A Nb vacancy defect (VNb) in nickel aluminum niobium oxide (Ni4AlNbO8) [P2_1/c] was studied in ML-r2SCAN with HSE06 band edges (remark: further charges may be stable), where its acceptor ionization energy (0/-) equals 1.22 eV. A substitutional Cu impurity at the Mg site (CuMg) in cubic Mg3P2 was studied in ML-r2SCAN with HSE06 band edges (remark: further charges may be stable), where its acceptor ionization energy (0/-) equals 0.90 eV. A substitutional Li impurity at the Ca site (LiCa) in Ca3B2N4 [Pnnm] was studied in ML-r2SCAN with HSE06 band edges (remark: further charges may be stable), where its acceptor ionization energy (0/-) equals 0.52 eV. Within ML-HSE06 hybrid DFT, Rh on Te's site in TeO2 [Fdd2] (remark: further charges may be stable) is found to have an acceptor ionization energy (0/-) of 1.23 eV. A substitutional Cu impurity at the Ga site (CuGa) in HgGa4As4Se [R3m] was studied in ML-r2SCAN+rVV10 with HSE06 band edges (remark: further charges may be stable), where its acceptor ionization energy (0/-) equals 0.07 eV. Within ML-HSE06 hybrid DFT, a La vacancy defect (VLa) in calcium lanthanum oxide (Ca2La2O5) [P2_1/c] (remark: further charges may be stable) is found to have an acceptor ionization energy (0/-) of 0.98 eV. A substitutional Ge impurity at the P site (GeP) in NaYP4O12 [P2_1/c] was studied in ML-r2SCAN with HSE06 band edges (remark: further charges may be stable), where its acceptor ionization energy (0/-) equals 2.19 eV. Within ML-r2SCAN with HSE06 band edges, a substitutional Zr impurity at the Y site (ZrY) in yttrium iridium oxide (Y3IrO6) [R-3] (remark: further charges may be stable) is found to have an acceptor ionization energy (0/-) of 2.29 eV. Within ML-r2SCAN with HSE06 band edges, a substitutional Al impurity at the Ti site (AlTi) in strontium titanium nitride (SrTiN2) [P4/nmm] (remark: further charges may be stable) is found to have an acceptor ionization energy (0/-) of 0.44 eV. Within ML-DD-RSH-CAM, a substitutional Pt impurity at the Ca site (PtCa) in anti-Ruddlesden–Popper Ca4Bi2O (remark: further charges may be stable) is found to have an acceptor ionization energy (0/-) of 0.48 eV. Within ML-HSE06 hybrid DFT, a substitutional Zr impurity at the Hf site (ZrHf) in hafnium oxide (HfO2) [P2_1/c] (remark: further charges may be stable) is found to have an acceptor ionization energy (0/-) of 5.58 eV. Within ML-HSE06 hybrid DFT, P on S's site in AlAsS4 [P-42c] (remark: further charges may be stable) is found to have an acceptor ionization energy (0/-) of 1.94 eV. A substitutional Se impurity at the O site (SeO) in majindeite (Mg2Mo3O8) was studied in ML-r2SCAN with HSE06 band edges (remark: further charges may be stable), where its acceptor ionization energy (0/-) equals 2.73 eV. The F self-interstitial (F_{i}) in strontium aluminum fluoride (SrAlF5) [P2_1/c] was studied in ML-HSE06 hybrid DFT (remark: further charges may be stable), where its acceptor ionization energy (0/-) equals 2.51 eV. Within ML-HSE06 hybrid DFT, Lu vacancy in Lu2ZnS4 [C2] (remark: further charges may be stable) is found to have an acceptor ionization energy (0/-) of 0.78 eV. A substitutional As impurity at the S site (AsS) in GeC2S6 [P2_1/c] was studied in ML-r2SCAN+rVV10 with HSE06 band edges (remark: further charges may be stable), where its acceptor ionization energy (0/-) equals 1.83 eV. A substitutional Co impurity at the Ca site (CoCa) in calcium gallium phosphide (CaGa2P2) [P2/m] was studied in ML-HSE06 hybrid DFT (remark: further charges may be stable), where its acceptor ionization energy (0/-) equals 0.54 eV. Within ML-HSE06 hybrid DFT, the Sb self-interstitial (Sb_{i}) in lanthanum antimonide (LaSb) [F-43m] (remark: further charges may be stable) is found to have an acceptor ionization energy (0/-) of 0.81 eV. A substitutional Al impurity at the Ge site (AlGe) in LaInGeS4 [P2_1] was studied in ML-r2SCAN+rVV10 with HSE06 band edges (remark: further charges may be stable), where its acceptor ionization energy (0/-) equals 0.32 eV. Within ML-r2SCAN with HSE06 band edges, a substitutional Zn impurity at the Ga site (ZnGa) in bismuth gallium selenide (Bi5GaSe9) [P-1] (remark: further charges may be stable) is found to have an acceptor ionization energy (0/-) of 0.05 eV. Within ML-HSE06 hybrid DFT, N on O's site in Ba4Nb2TeO12 [R3m] (remark: further charges may be stable) is found to have an acceptor ionization energy (0/-) of 1.58 eV. A substitutional Nb impurity at the Mn site (NbMn) in Mn2TeS6 [C2/m] was studied in ML-DD-RSH-CAM (remark: further charges may be stable), where its acceptor ionization energy (0/-) equals 0.60 eV. A Zn antisite on the W site (ZnW) in lithium zinc tungsten oxide (Li2ZnW2O8) [P-1] was studied in ML-r2SCAN with HSE06 band edges (remark: further charges may be stable), where its acceptor ionization energy (0/-) equals 1.72 eV. Within ML-HSE06 hybrid DFT, a F vacancy defect (VF) in CaSb2F12 [P-1] (remark: further charges may be stable) is found to have an acceptor ionization energy (0/-) of 5.57 eV.